formula	case	functional	enthalpy of solution from the pure element [eV]
fcc Au	isolated Nb impurity	ML-r2SCAN	0.14